Q: What does ML-r2SCAN give for Hf3Co8Ge in R3m?
A: The shear modulus is 51 GPa.

Q: What does ML-r2SCAN+rVV10 give for Sm16Zn7SnSb32 in I-42m?
A: The shear modulus is 35.1 GPa.

Task: estimate the ML-r2SCAN result for BP(110) with a Pd2Si overlayer.
Answer: interface energy 1.94 J/m²

Task: estimate the ML-r2SCAN result for La2Zr3Sc4Se15 in C2/c.
Answer: electronic permittivity 8.8

Q: What does ML-r2SCAN+rVV10 give for a (100)-oriented PbB4O7 surface in Pmn21?
A: The surface energy is 1.05 J/m².

Task: estimate the ML-r2SCAN+rVV10 result for amorphous Bi74Nb26 oxide (remark: a learned potential made the glass).
Answer: density 7.53 g/cm³

Task: estimate the ML-r2SCAN result for a (100)-oriented La3YN4 surface in I-43m.
Answer: ionization potential 2.83 eV

Task: estimate the ML-r2SCAN+rVV10 result for a (10-14)-oriented Ga2S3 surface in R3m.
Answer: surface energy 0.51 J/m²